Estimates, from a fitted model

Importantly, the ML-estimated zero-frequency dielectric constant of GdP4HO12 is 6.1.
Importantly, the ML-estimated zero-frequency dielectric constant of Ba2CdSi2O7 is 10.1.
Importantly, the ML-estimated zero-frequency dielectric constant of PrTaO4 (praseodymium orthotantalate) (space group P2_1/c) is 25.0.
Importantly, the ML-estimated zero-frequency dielectric constant of HoNbTiO6 is 24.3.